crystal & symmetry & theory & estimated least direct gap [eV] \\
\hline
F3RhTe6 & R-3c & ML-HSE06+D3 & 1.65 \\